Surrogate-model predictions for known or invented materials (not simulated directly):

compound  theory  remark  electron barrier [eV]
TaB2(10-11) [P6/mmm] contact on HfS2(0001) [P-3m1]  ML-r2SCAN+rVV10 with HSE06 band edges  this method failed a lab check  0.18